Estimates, from a fitted model

Each compound, then its ML-estimated coefficient of thermal conductivity [W/(m K)]
SnCo7: 39.3
Zr₀.₈₉₆Co₀.₂₂₄Ir₀.₉₈Sb₀.₉: 3.33
P4/nmm YPRuO: 10.0
Fd-3m FeP₂S₄: 2.90
K₂Re₃Se₆: 1.73
InCaAs₂: 2.57
Zr₅.₉₅Cr₀.₁₇V₀.₆₈Te₂.₂: 3.78
BeGa₁.₉₇Cr₀.₀₃O₄: 11.2